Estimates, from a fitted model

Each compound, then its ML-estimated fundamental band gap [eV]
Al2GeTe4: 1.23
Al0.95Pt0.05N: 4.44
LuWO4I: 2.66
CaTl4I6: 2.93
CuZnFeSe3: 0.92
SbNCl6F4: 3.20
LaAgSe2: 1.74
NaSrP: 1.70